Machine-learning estimates for real and hypothetical materials (not simulated directly)

At the ML-r2SCAN level, NbC2 (P6/mmm) shows a mean linear thermal expansion at 300 K of 6 ppm/K.
According to ML-r2SCAN, TmOI (P4/nmm) (at 300 K) has an isotopically pure lattice thermal conductivity of 5 W/(m K).